Formula  Symmetry  System  Theory  Remark  Donor level (+/0) above Ev [eV]
SnCs4O4  P-43n  O vacancy defect (Vac_O)  ML-DFT-HSE06  further charges may be stable  1.96
W10Na6O33  P-1  Mo incorporated on the Na sublattice (Mo_Na)  ML-DFT-HSE06  further charges may be stable  3.65
MoTe2 (molybdenum ditelluride)  P-6m2  Sb incorporated on the Te sublattice (Sb_Te)  ML-DFT-HSE06  further charges may be stable  0.06
Pt2TlSe3  P-3m1  I incorporated on the Se sublattice (I_Se)  ML-DD-RSH-CAM  further charges may be stable  0.69
CaNi3O4  Cmmm  Ca self-interstitial (Ca_i)  ML-r²SCAN with HSE06 band edges  further charges may be stable  3.41
ordered Ga1.5In0.5S3  R3  S antisite on the In site (S_In)  ML-DFT-HSE06  further charges may be stable  1.12
Cr5InS8  C2/m  Cr antisite on the S site (Cr_S)  ML-DD-RSH-CAM  further charges may be stable  0.99
MgNb2O6  Pbcn  Al on Mg's site  ML-r²SCAN with HSE06 band edges  further charges may be stable  4.30
ScSr3Se2O3  P-1  O self-interstitial (O_i)  ML-r²SCAN+rVV10 with HSE06 band edges  further charges may be stable  0.32
Nb2ScO2N3  Cmcm  O vacancy defect (Vac_O)  ML-DD-RSH-CAM  further charges may be stable  2.70
CuPt2O10V2  P21/c  H interstitial (H_i)  ML-DFT-HSE06  further charges may be stable  1.56
ScGa3N4  Pmc21  W on Sc's site  ML-DFT-HSE06  further charges may be stable  3.16
ZnAlON  Pca21  Al on Zn's site  ML-DFT-HSE06  further charges may be stable  3.62
In2Sr3P4  Pnnm  O incorporated on the P sublattice (O_P)  ML-DFT-HSE06  further charges may be stable  1.02
BaF2 (barium fluoride)  Pnma  H interstitial (H_i)  ML-DD-RSH-CAM  further charges may be stable  7.76
ErPO4  I41/amd  Zr on Er's site  ML-DFT-HSE06  further charges may be stable; 4f levels left out  5.20
Np2H4S  R-3m  F incorporated on the S sublattice (F_S)  ML-r²SCAN+rVV10 with HSE06 band edges  further charges may be stable  1.65
Zn2MoO7Te  P21  vanadium incorporated on the Zn sublattice  ML-DFT-HSE06  further charges may be stable  3.59
CuP10  P-1  O incorporated on the P sublattice (O_P)  ML-r²SCAN+rVV10 with HSE06 band edges  further charges may be stable  0.92
Li2CN2 (lithium cyanamide)  I4/mmm  O incorporated on the N sublattice (O_N)  ML-DFT-HSE06  further charges may be stable  3.10
Sc11O15N  P1  N vacancy defect (Vac_N)  ML-r²SCAN with HSE06 band edges  further charges may be stable  3.99
Mg5P8  C2/m  P vacancy defect (Vac_P)  ML-DD-RSH-CAM  further charges may be stable  1.87
CsHgBi  P21/m  Bi vacancy  ML-DD-RSH-CAM  further charges may be stable  0.44
Sc2Se3 (scandium(III) selenide)  Fddd  Li interstitial (Li_i)  ML-r²SCAN with HSE06 band edges  further charges may be stable  1.46